Surrogate-model predictions

When a ScPtSb(110) [F-43m]/AgAlSe₂(101) [I-42d] junction is calculated with surrogate r²SCAN+rVV10, the work of separation is 1.19 J/m².
When a Cu₃Au(110) [Pm-3m]/YNi₂(100) [Fd-3m] junction is calculated with surrogate r²SCAN+rVV10, the work of separation is 3.39 J/m².
When Fm-3m SrS(100) on Pnma BaBr2(100) is calculated with surrogate r²SCAN+rVV10, the work of separation is 0.34 J/m².
When P6/mmm YGa2(0001) on Fm-3m Yb(110) is calculated with surrogate r²SCAN+rVV10, the work of separation is 2.07 J/m².
When P6/mmm TiB2(0001) on I-42d CuAlTe2(103) is calculated with surrogate r²SCAN+rVV10 (remark: this method failed a lab check: work of separation), the work of separation is 2.9 J/m².
When a Nb₂GaC(0001) [P6₃/mmc]/ZnS(100) [F-43m] junction is calculated with surrogate r²SCAN+rVV10 (remark: this method failed a lab check: work of separation), the work of separation is 2.82 J/m².
We ran surrogate r²SCAN+rVV10 on a Li₂Se(111) [Fm-3m]/PbSe(100) [Fm-3m] junction and found that its work of separation is 0.35 J/m².
We ran surrogate r²SCAN+rVV10 on Pm-3m ZrIr3(110) on Cmcm YGe3(021) and found that its work of separation is 4.06 J/m².